Surrogate-model predictions:

Crystal  Functional  Remark  Conduction-edge offset (Zn0.8Ta0.2O1.3 minus GaN) [eV]
amorphous Zn0.8Ta0.2O1.3 on GaN  ML-r2SCAN with hybrid band edges  a learned potential made the glass; this method failed a lab check  0.3